Output of a DFT surrogate for materials that may not exist:

| Crystal | Space group | Case | Functional | Remark | Transition level ε(+1/0) measured from the VBM [eV] |
|---|---|---|---|---|---|
| rhombohedral ferric molybdate | R-3, No. 148 | nitrogen at the oxygen position (N_{O}) | ML-HSE06 | further charges may be stable | 1.4 |